| Crystal | Symmetry | Case | Method | Remark | Result |
|---|---|---|---|---|---|
| MgSi2B6 | Pm | - | ML-r²SCAN | - | static dielectric constant 14.8 |
| YPd₂RhB₂(041) surface | Cmmm | - | ML-r²SCAN | - | work function 4.03 eV |
| tetragonal pentaniobium trisilicide (110)/cubic gadolinium oxide (110) Schottky contact | - | - | ML-r2SCAN+rVV10 with HSE06 band edges | this method failed a lab check; 4f levels left out | electron barrier 1.20 eV |
| CaAg₅In₇ | Imm2 | Ag hopping between interstitial positions, path: the easiest | ML-r2SCAN on a learned potential's paths | - | migration barrier 0.30 eV |
| K₃AsO₃ | C2/m | - | ML-r²SCAN | - | shear modulus 14.9 GPa |
| In | I4/mmm | dilute Zn solute | ML-r²SCAN | - | heat of solution from its element 0.41 eV |
| glassy Si₀.₉₁Nb₀.₀₇Hf₀.₀₂O₁.₅₀₅N₀.₃₅₃ | - | - | ML-r2SCAN+rVV10 | a learned potential made the glass | formation energy -2.53 eV/atom |
| glassy Ge₃₃Te₅₄Se₁₃ | - | - | ML-r2SCAN with HSE06's shift | a learned potential made the glass; this method failed a lab check | predicted Tauc gap 0.60 eV |
| ordered PrSb₀.₂P₀.₈ | R3̄m | - | ML-HSE06 | 4f levels left out | predicted band gap 0.00 eV |
| largely disordered Ti3Tl on amorphous HfO2 with 2 O/nm² between them | - | - | ML-r²SCAN | a learned potential made the glass; this method failed a lab check | effective work function 3.68 eV |
| Mn2Ni9Ge | P63/mmc | - | ML-PBEsol | - | phonon-limited resistivity at 300 K 10.5 μΩ cm |
| LaScO3/LaAl0.75Y0.25O3 on LSAT(001) | - | - | an ML model of a dielectric-dependent hybrid+SOC | this method failed a lab check | electron barrier from the first layer into the second -0.07 eV |